Rough figures, taken from calculations and perturbed at random

N on O's site in HfO2 [Pca21] was studied in approximate hybrid DFT (HSE06), where its transition level above valence band (0/-1) equals 2.37 eV.

The boron-magnesium pair (B$_{\mathrm{C}}$–Mg$_{\mathrm{Si}}$) in 4H-silicon carbide [P6$_{3}$mc, no. 186] was studied in approximate hybrid DFT (HSE06) (remark: B_C–Mg_Si can rearrange into a lower defect), where its binding energy (positive if they attract) (between neutral defects) equals 1.08 eV.

Within approximate hybrid DFT (HSE06), the aluminum-silicon pair (Al$_{\mathrm{Y}}$–Si$_{\mathrm{Y}}$) in cubic yttria (remark: some electrons of Al_Y–Si_Y(-2) may be the host's own) is found to have a binding energy (positive if they attract) (Al_Y(-1) + Si_Y(-1) → Al_Y–Si_Y(-2)) of 0.55 eV.

Within approximate hybrid DFT (HSE06), the carbon-fluorine pair (C$_{\mathrm{O}}$–F$_{\mathrm{i}}$) in monoclinic zirconium dioxide (remark: C_O–F_i(+2) can rearrange into a lower defect; C_O–F_i(0) can rearrange into a lower defect; the host may rearrange around C_O–F_i(0); C_O–F_i can rearrange into a lower defect) is found to have a transition level above valence band (+2/0) of 3.2 eV.